Surrogate-model predictions

Compound  Case  Method  Remark  -2/-3 ionization level above the VBM [eV]
4H-SiC  substitutional Pt on the Si site directly beside an extra N atom between lattice sites  ML-estimated HSE06  shallow levels aren't counted  3.12